Approximate values from a learned model for possibly hypothetical materials (not first-principles results)

Calculations on the ZrTe2–1L ZrNCl interface with ML-r2SCAN+rVV10 yield an unrelaxed W_sep of 0.2 J/m². With ML-r2SCAN+rVV10, we obtain for the Cr(100)–1L HfS2 interface an unrelaxed W_sep of 3.3 J/m². Calculations on the Bi(01-12)–1L GaTe interface with ML-r2SCAN+rVV10 yield an unrelaxed W_sep of 0.3 J/m². With ML-r2SCAN+rVV10, we obtain for the Rh(111)–1L TiS3 interface an unrelaxed W_sep of 2.4 J/m². With ML-r2SCAN+rVV10, we obtain for the NiTe2–1L PbI2 interface an unrelaxed W_sep of 0.2 J/m². Calculations on the NbN(100)–1L PtS2 interface with ML-r2SCAN+rVV10 yield an unrelaxed W_sep of 2.0 J/m². Calculations on monolayer GaSe on NiTe2 with ML-r2SCAN+rVV10 yield an unrelaxed W_sep of 0.3 J/m². Calculations on the Sn(100)–1L GaS interface with ML-r2SCAN+rVV10 yield an unrelaxed W_sep of 0.3 J/m². Calculations on the Pt3Sn(111)–1L TiS3 interface with ML-r2SCAN+rVV10 yield an unrelaxed W_sep of 1.1 J/m². Calculations on the NbSe2–1L GeS interface with ML-r2SCAN+rVV10 yield an unrelaxed W_sep of 0.3 J/m². Calculations on the CoSi2(111)–1L GaS interface with ML-r2SCAN+rVV10 yield an unrelaxed W_sep of 0.3 J/m². With ML-r2SCAN+rVV10, we obtain for the Au(100)–1L WSSe (Se side down) interface an unrelaxed W_sep of 0.7 J/m².